Estimated by a model fitted to DFT

{"compound": "KBr (100)/NaScO₂ (10-14)", "method": "ML-predicted r2SCAN+rVV10", "separation work [J m⁻²]": 0.31}
{"compound": "Cmcm ZrGe2(010) on F-43m CuCl(110)", "method": "ML-predicted r2SCAN+rVV10", "remark": "this method failed a lab check: work of separation", "separation work [J m⁻²]": 1.43}
{"compound": "HfW₂ (100)/fcc Co (111)", "method": "ML-predicted r2SCAN+rVV10", "separation work [J m⁻²]": 4.53}
{"compound": "BiGaO₃ (010)/IrF₃ (01-12)", "method": "ML-predicted r2SCAN+rVV10", "separation work [J m⁻²]": 0.77}
{"compound": "Li₂S (110)/Bi₂In₄S₉ (100)", "method": "ML-predicted r2SCAN+rVV10", "separation work [J m⁻²]": 0.55}
{"compound": "PdHg (110)/TlInTe₂ (110)", "method": "ML-predicted r2SCAN+rVV10", "remark": "this method failed a lab check: work of separation", "separation work [J m⁻²]": 1.04}
{"compound": "Cu (111)/Rb₂Se (111)", "method": "ML-predicted r2SCAN+rVV10", "remark": "this method failed a lab check: work of separation", "separation work [J m⁻²]": 0.38}
{"compound": "ZrAl₃ (001)/CoB (210)", "method": "ML-predicted r2SCAN+rVV10", "separation work [J m⁻²]": 3.91}
{"compound": "PdCu₃ (100)/ZrW₂ (110)", "method": "ML-predicted r2SCAN+rVV10", "separation work [J m⁻²]": 4.34}
{"compound": "NiSb (10-10)/CdP₂ (010)", "method": "ML-predicted r2SCAN+rVV10", "remark": "this method failed a lab check: work of separation", "separation work [J m⁻²]": 0.81}
{"compound": "CoO (100)/FeAs₂ (101)", "method": "ML-predicted r2SCAN+rVV10", "separation work [J m⁻²]": 1.1}
{"compound": "Pmn21 WTe2(001) on Cmcm Y3Ge4(001)", "method": "ML-predicted r2SCAN+rVV10", "separation work [J m⁻²]": 0.82}